Surrogate-model predictions

Compound & System & Functional & Activation energy for migration [eV] \\
\hline
4H-SiC & -1 state of vacancy-mediated Cu_Si (V_Si partner) & surrogate r2SCAN & 4.05 \\